Machine-learning estimates, not calculations

surrogate r²SCAN+rVV10 gives cubic NiAl(110)/cubic ZnSe(110) (remark: this method failed a lab check: work of separation) a work of separation of 0.93 J/m2.
surrogate r²SCAN+rVV10 predicts that cubic YIr₂(100)/cubic CdS(110) (remark: this method failed a lab check: work of separation) has a work of separation of 1.81 J/m2.
surrogate r²SCAN+rVV10 gives cubic LaMg(100)/hexagonal YCu₅(10-10) a work of separation of 2.33 J/m2.
surrogate r²SCAN+rVV10 predicts that bcc Na(110)/monoclinic ZnWO₄(110) (remark: this method failed a lab check: work of separation) has a work of separation of 1.69 J/m2.
surrogate r²SCAN+rVV10 predicts that δ-Ni₂Si(001)/hexagonal NbSe₂(0001) has a work of separation of 1.4 J/m2.
surrogate r²SCAN+rVV10 predicts that P4/nmm Bi2OS2(001) on Pa-3 PtP2(100) has a work of separation of 1.06 J/m2.
surrogate r²SCAN+rVV10 predicts that cubic BaSnO₃(110)/cubic CuBr(100) has a work of separation of 0.87 J/m2.
surrogate r²SCAN+rVV10 gives P63/mmc SrAgP(0001) on R-3m Ca2PI(0001) a work of separation of 1.29 J/m2.
surrogate r²SCAN+rVV10 predicts that P6/mmm TiB2(10-11) on Fm-3m BaO(100) (remark: this method failed a lab check: work of separation) has a work of separation of 1.15 J/m2.
surrogate r²SCAN+rVV10 predicts that Fm-3m VN(100) on Pa-3 PtAs2(110) (remark: this method failed a lab check: work of separation) has a work of separation of 1.33 J/m2.
surrogate r²SCAN+rVV10 gives orthorhombic LiB₃O₅(100)/monoclinic ScNbO₄(110) a work of separation of 1.29 J/m2.
surrogate r²SCAN+rVV10 gives hexagonal TaSi₂(10-10)/cubic Li₂Te(110) (remark: this method failed a lab check: work of separation) a work of separation of 1.17 J/m2.